# Approximate values from a learned model for possibly hypothetical materials (not simulated directly)

Task: estimate the ML-r2SCAN meta-GGA result for BeHg8Cd3S12 (space group Cm).
Answer: G-modulus 16.7 GPa

Q: What does ML-r²SCAN+rVV10 give for bilayer Na3TeO3(OH) (remark: this method failed a lab check)?
A: The work of adhesion is 0.332 J m-2.

Q: What does ML-r2SCAN meta-GGA give for In₄FeNi₈Pd₁₂Pt₃ (space group Cm)?
A: The intraband plasma frequency is 3.98 eV.

Q: What does ML-r²SCAN+rVV10 give for the Fe₂Al (101̄0) surface (space group P3̄m1)?
A: The surface formation energy is 2.61 J m-2.

Task: estimate the ML-HSE06 + SOC result for the interface of gallium arsenide with In₀.₀₆₂₅Al₀.₅Ga₀.₄₃₇₅As, (001) orientation, at the in-plane lattice constant of InP (remark: this method failed a lab check).
Answer: VBM of the first layer relative to the second layer 0.30 eV

Task: estimate the ML-r²SCAN+rVV10 with HSE06 band edges result for I4/mcm pentaniobium trisilicide (110)/P3̄m1 BaMg₂As₂ (101̄1) (remark: this method failed a lab check).
Answer: n-type barrier height 0.20 eV

Task: estimate the ML-r²SCAN with HSE06's shift result for amorphous Si86Y11Nb3 oxide (remark: a learned potential made the glass; this method failed a lab check).
Answer: predicted Tauc optical gap 5.45 eV

Q: What does ML-HSE06 hybrid DFT give for CsNaLiAlO₃ (space group Ama2)?
A: The predicted VBM–CBM gap is 5.25 eV.

Q: What does ML-r²SCAN+rVV10 with HSE06 band edges give for a Np-on-Al substitution in ordered In₀.₇₅Al₀.₂₅As (space group P4̄3m) (in the growth environment that most promotes this defect) (remark: further charges may be stable)?
A: The defect formation energy E^f for a mid-gap Fermi level is 1.68 eV.

Task: estimate the ML-r²SCAN with HSE06's shift result for amorphous Si₁₈.₅Al₁₇.₃Sr₄.₄O₄₄.₂N₁₅.₅ (remark: a learned potential made the glass; this method failed a lab check).
Answer: predicted Tauc optical gap 5.32 eV

Task: estimate the ML-r2SCAN meta-GGA result for Pb₄MgAsP₂ (space group P6̄m2).
Answer: predicted VBM–CBM gap 0.00 eV

Task: estimate the ML-r²SCAN+rVV10 result for amorphous P₂₇.₃Sc₃.₄O₆₁.₇N₇.₆ (remark: a learned potential made the glass).
Answer: modulus of elasticity in tension 65 GPa

Task: estimate the ML-r²SCAN, quasi-harmonic to first order result for Gd2Hf2O7 (space group Fd-3m).
Answer: average linear CTE at 300 K (r2SCAN) 10.5 ppm/°C

Task: estimate the ML-r²SCAN+U result for AlCoPdS₄ (space group Cc) (300 K).
Answer: phonon thermal conductivity of the isotopically pure crystal 10.6 W/(m·K)

Task: estimate the ML-r²SCAN with HSE06 band edges result for a N-on-P substitution in RhSbP (space group P2₁/c) (in the growth environment that most promotes this defect) (remark: further charges may be stable).
Answer: defect formation energy E^f for a mid-gap Fermi level 3.18 eV

Q: What does ML-r²SCAN+rVV10 give for S₁₆H₁₀F₂P₂ (space group P2₁/c)?
A: The predicted VBM–CBM gap is 2.77 eV.